Machine-learning estimates, not calculations

estimated r2SCAN predicts that the +1 state of Mn_Y bound to a nearest-neighbour Y vacancy in Y2O3 (bixbyite) has a long-range migration barrier of 2.89 eV.
surrogate r2SCAN gives Sr_Al–V_Al pair in the -4 charge state in AlN (wurtzite) an energy barrier for diffusion (excluding formation) of 2.92 eV.
surrogate r2SCAN predicts that B_Ni bound to a nearest-neighbour Ni vacancy in NiSi2 (fluorite-type) has a rate-limiting migration barrier of 2.5 eV.
ML-r2SCAN predicts that the +4 state of interstitially diffusing Mo in In2O3 (Ia-3) (bixbyite) has an activation energy for migration of 1.73 eV.
ML-r2SCAN predicts that migration of interstitial Zr in WS2 (P63/mmc) (bulk 2H, charge +2) has an energy barrier for diffusion (excluding formation) of 1.61 eV.
ML-predicted r2SCAN gives the interstitial Ru atom, q = 0 in zinc-blende ZnTe a rate-limiting migration barrier of 0.84 eV.
ML-r2SCAN predicts that Ni_int [+1] in La2O3 (P-3m1) (hexagonal) has a migration barrier of 0.77 eV.
ML-HSE06 predicts that Sn(i) in the 0 charge state in GaSb (F-43m) (zinc-blende) has a hopping barrier for long-range diffusion of 0.8 eV.
ML-estimated r2SCAN predicts that Ru migration by the interstitial mechanism in BeO (P63mc) (wurtzite, charge +1) has a migration enthalpy of 1.21 eV.
ML-predicted r2SCAN predicts that Be interstitial carrying total charge 0 in zinc-blende InP has a migration barrier of 1.02 eV.
ML-r2SCAN gives Ga-site Ni with an adjacent Ga vacancy in charge state -2 in GaN (P63mc) (wurtzite) a diffusion barrier of 2.25 eV.
ML-predicted r2SCAN gives B_Zr–V_Zr pair [-5] in ZrO2 (P21/c) (monoclinic) a migration barrier of 2.37 eV.
estimated r2SCAN predicts that Ba on Ti moving with a neighbouring V_Ti in TiC (rock-salt) has a migration energy of 5.2 eV.
surrogate HSE06 predicts that diffusion of silicon-site vanadium via silicon vacancies in 3C-SiC (charge state -2) has a migration barrier of 4.03 eV.
ML-estimated r2SCAN gives Cd_i^+2 in HfO2 (monoclinic) a diffusion barrier of 2.31 eV.
ML-predicted r2SCAN gives the +1 state of interstitial Fe atoms in C (diamond-cubic) a kinetic barrier to long-range diffusion of 1.83 eV.
estimated r2SCAN predicts that interstitially diffusing B [+1] in YOF (R-3m) (rhombohedral) has a rate-limiting migration barrier of 1.43 eV.
ML-predicted r2SCAN gives interstitial tin diffusion in YF3 (Pnma) (orthorhombic, charge +4) a migration barrier of 2.18 eV.
estimated HSE06 predicts that Li_Al–V_Al pair carrying total charge -5 in Al2O3 (θ-phase) has a diffusion barrier of 2.16 eV.
estimated r2SCAN gives vanadium interstitial migration in cubic copper(I) oxide (Pn-3m) (cuprite, net charge 0) a migration barrier of 0.65 eV.
surrogate r2SCAN predicts that W(i), q = +4 in tetragonal SrTiO3 has a diffusion barrier of 2.74 eV.
estimated r2SCAN predicts that mobile interstitial S [0] in zircon, ZrSiO4 has a rate-limiting migration barrier of 0.5 eV.
ML-r2SCAN predicts that substitutional Re on the Zn sublattice diffusing with a Zn vacancy in charge state 0 in ZnO (P63mc) (wurtzite) has a rate-limiting migration barrier of 1.91 eV.
ML-r2SCAN predicts that Li on Nb moving with a neighbouring V_Nb in bcc Nb has an energy barrier for diffusion (excluding formation) of 0.86 eV.
ML-predicted HSE06 gives vacancy-assisted La on B sites (with V_B), q = -3 in BAs (zinc-blende) a migration barrier of 4.11 eV.
ML-predicted r2SCAN gives vacancy-mediated rhenium diffusion in CaF2 (Fm-3m) (fluorite-type, on Ca's site, paired with a vacancy of Ca, charge 0) a migration energy of 2.84 eV.
ML-estimated r2SCAN predicts that the W_Ge–V_Ge complex in the -2 charge state in GeO2 (rutile) has a long-range migration barrier of 3.37 eV.
surrogate r2SCAN gives Mn interstitial in charge state 0 in LaAlO3 (rhombohedral) a migration barrier of 1.46 eV.
ML-estimated r2SCAN predicts that migration of interstitial zirconium in SnO (P4/nmm) (tetragonal, charge +4) has a diffusion barrier of 1.24 eV.
estimated HSE06 gives the Ga interstitial in charge state +3 in Si (Fd-3m) (diamond-cubic) a migration energy of 1.06 eV.
ML-estimated HSE06 predicts that the +2 state of interstitial C atoms in zinc-blende GaAs has a migration barrier of 1.1 eV.
ML-estimated HSE06 gives Ge on interstitial sites, q = 0 in bulk 2H-WSe2 a migration barrier of 1.05 eV.